Machine-learning estimates, not calculations

According to ML-estimated HSE06, a defect pair of a copper interstitial and a carbon-for-oxygen substitution in o-HfO2 [Pca21, orthorhombic] has a binding energy (positive if they attract) (Fermi level at the conduction band's bottom) of 0.31 eV.

At the ML-estimated HSE06 level, a defect pair of the gallium vacancy and a bromine-for-nitrogen substitution in GaN shows a binding energy (positive if they attract) (Br_N(+2) + v_Ga(0) → Br_N–v_Ga(+2)) of 2.68 eV.

At the estimated HSE06 level, Lu on Zr's site next to Sc on Zr's site in monoclinic ZrO2 [P21/c] shows a binding energy (positive if they attract) (Lu_Zr(0) + Sc_Zr(0) → Lu_Zr–Sc_Zr(0)) of 1.02 eV.

At the ML-estimated HSE06 level, Ge on Si's site next to interstitial vanadium (V, which isn't a vacancy) in diamond cubic Si [Fd-3m] shows a binding energy (positive if they attract) (Ge_Si(0) + vanadium_i(+1) → Ge_Si–vanadium_i(+1)) of 0.06 eV.

At the estimated HSE06 level, a defect pair of a chlorine interstitial and a copper-for-zinc substitution in ZnO shows a binding energy (positive if they attract) (Fermi level at the conduction band's bottom) of 1.1 eV.

At the estimated HSE06 level, a defect pair of a silicon-for-boron substitution and a lithium-for-boron substitution in cubic BAs shows a binding energy (positive if they attract) (Fermi level at the conduction band's bottom) of 0.89 eV.

According to surrogate HSE06, a defect pair of a germanium-for-silicon substitution and a silver-for-silicon substitution in 4H-SiC has a binding energy (positive if they attract) (Ag_Si(+1) + Ge_Si(0) → Ag_Si–Ge_Si(+1)) of -0.09 eV.

According to estimated HSE06, a defect pair of a silicon-for-zirconium substitution and a calcium-for-hafnium substitution in ZrHfO4 [Pc, monoclinic] (ordered alloy) has a binding energy (positive if they attract) (Ca_Hf(-2) + Si_Zr(0) → Ca_Hf–Si_Zr(-2)) of 0.54 eV.

According to surrogate HSE06, F on As's site next to Ge on Ga's site in zinc-blende GaAs [F-43m] has a binding energy (positive if they attract) (F_As(-2) + Ge_Ga(+1) → F_As–Ge_Ga(-1)) of 1.36 eV.

According to ML-estimated HSE06, a defect pair of a tellurium-for-oxygen substitution and a tellurium-for-oxygen substitution in monoclinic Ga2O3 has a binding energy (positive if they attract) (Te_O(0) + Te_O(0) → Te_O–Te_O(0)) of 0.26 eV.

According to ML-predicted HSE06, a defect pair of the lanthanum vacancy and a boron-for-lanthanum substitution in rhombohedral AlLaO3 has a binding energy (positive if they attract) (B_La(0) + v_La(-1) → B_La–v_La(-1)) of 1.08 eV.

At the ML-predicted HSE06 level, a defect pair of a vanadium interstitial and a lithium-for-aluminum substitution in AlN shows a binding energy (positive if they attract) (Li_Al(-2) + vanadium_i(0) → Li_Al–vanadium_i(-2)) of 0.8 eV.

According to ML-predicted HSE06, a defect pair of a nitrogen interstitial and a nitrogen-for-oxygen substitution in α-quartz SiO2 has a binding energy (positive if they attract) (N_O(0) + N_i(+1) → N_O–N_i(+1)) of 2.79 eV.